Compound  Theory  Remark  Static relative permittivity ε_r
non-crystalline 44.8Ta2O5·40ZrO2·8.8P2O5·6.4Nb2O5  ML-r2SCAN  a learned potential made the glass  17.2
non-crystalline Si13Te66Se21  ML-r2SCAN  a learned potential made the glass  21.5
non-crystalline 75.8ZrO2·14.9Al2O3·9.3Ta2O5  ML-r2SCAN  a learned potential made the glass  19.6
non-crystalline Ge10As15Se75  ML-r2SCAN  a learned potential made the glass  8.9
amorphous Te37Ge35La19Nb9 oxide  ML-r2SCAN  a learned potential made the glass  15.4
non-crystalline 58SnO2·23.5P2O5·18.5SiO2  ML-r2SCAN  a learned potential made the glass  8.2
non-crystalline 28.2Al2O3·41SiO2·30.8TiO2  ML-r2SCAN  a learned potential made the glass  8.6
non-crystalline 73.3Al2O3·17.1In2O3·9.5MgO  ML-r2SCAN  a learned potential made the glass  9.9
non-crystalline Hf0.48Al0.45Si0.07O1.358N0.278  ML-r2SCAN  a learned potential made the glass  14.4
non-crystalline Si2As18Se70S10  ML-r2SCAN  a learned potential made the glass  8.7
non-crystalline Hf0.47Si0.38B0.15O0.983N0.628  ML-r2SCAN  a learned potential made the glass  12.7
amorphous Nb79Ti13Ta8 oxide  ML-r2SCAN  a learned potential made the glass  24.8
non-crystalline 34TiO2·31BaO·24HfO2·11SiO2  ML-r2SCAN  a learned potential made the glass  15.5
amorphous Fe16Sb34Te23Se27  ML-r2SCAN  a learned potential made the glass  31.9
amorphous In66Nb24B10 oxide  ML-r2SCAN  a learned potential made the glass  17.6
non-crystalline Ge20Sb14Te41Se25  ML-r2SCAN  a learned potential made the glass  23.2
amorphous Zn32W32Ge28Sn8 oxide  ML-r2SCAN  a learned potential made the glass  10.0
non-crystalline Si52Te48  ML-r2SCAN  a learned potential made the glass  11.9
non-crystalline 50.3GeO2·26.8SnO2·11.7Al2O3·11.2HfO2  ML-r2SCAN  a learned potential made the glass  10.4
non-crystalline Ge0.7Si0.19Bi0.11O0.797N0.766  ML-r2SCAN  a learned potential made the glass  10.6
non-crystalline Ga45Sb13Se25S17  ML-r2SCAN  a learned potential made the glass  16.0
amorphous Sb25Sn70In5  ML-r2SCAN  a learned potential made the glass  28.5
non-crystalline Y0.48Hf0.33La0.19O0.666N0.666  ML-r2SCAN  a learned potential made the glass  22.7
non-crystalline 53MgO·47ZrO2  ML-r2SCAN  a learned potential made the glass  17.7
non-crystalline Si0.88Sr0.12O1.253N0.418  ML-r2SCAN  a learned potential made the glass  6.26
non-crystalline Zr0.54Ba0.34Al0.12O0.507N0.729  ML-r2SCAN  a learned potential made the glass  20.2
non-crystalline (In2O3)0.342(WO3)0.658  ML-r2SCAN  a learned potential made the glass  12.7
amorphous Si55Ba33Zr12 oxynitride with 14% N  ML-r2SCAN  a learned potential made the glass  10.7
amorphous Pb35Ti31La21Nb13 oxide  ML-r2SCAN  a learned potential made the glass  24.1
non-crystalline 78HfO2·13ZrO2·9SiO2  ML-r2SCAN  a learned potential made the glass  18.1
non-crystalline Si0.64La0.33Y0.03O1.213N0.404  ML-r2SCAN  a learned potential made the glass  12.8
non-crystalline 73SnO2·14ZnO·9HfO2·4SiO2  ML-r2SCAN  a learned potential made the glass  14.7